Surrogate-model predictions

Task: estimate the ML-r2SCAN result for Va_O-mediated I_O diffusion in α-quartz silicon(IV) oxide (P3221) (+1 charge state).
Answer: migration barrier 4.78 eV

Q: What does estimated HSE06 give for the Cd_Ga-Cl_N complex in wurtzite gallium mononitride (P63mc)?
A: The binding energy (positive if they attract) (between neutral defects) is 3.79 eV.

Q: What does ML-predicted HSE06 give for the Be_Si-O_N complex in β-trisilicon tetranitride?
A: The binding energy (positive if they attract) (Be_Si(-2) + O_N(+1) → Be_Si–O_N(-1)) is 2.6 eV.

Q: What does ML-estimated HSE06 give for Ta on Hf's site next to interstitial Cu in monoclinic HfO2 (P21/c) (remark: shallow levels aren't counted)?
A: The transition level above valence band (-1/-2) is 5.43 eV.

Q: What does ML-HSE06 give for the I_Si-Se_Ge complex in zinc-blende SiGe (F-43m) (ordered alloy phase)?
A: The binding energy (positive if they attract) (I_Si(+1) + Se_Ge(0) → I_Si–Se_Ge(+1)) is 1.54 eV.

Q: What does ML-estimated HSE06 give for the Mg_Al-O_i complex in B3 aluminium arsenide?
A: The binding energy (positive if they attract) (Fermi level at the conduction band's bottom) is 0.21 eV.

Q: What does ML-predicted HSE06 give for Li on Al's site next to interstitial N in α-Al2O3 (R-3c)?
A: The binding energy (positive if they attract) (Li_Al(-2) + N_i(-1) → Li_Al–N_i(-3)) is -0.76 eV.

Q: What does estimated HSE06 give for the Fe_Hf-Va_O complex in HfZrO4 (hafnium zirconate) (Pc) (ordered alloy phase)?
A: The binding energy (positive if they attract) (Fe_Hf(+1) + v_O(+2) → Fe_Hf–v_O(+3)) is 0.31 eV.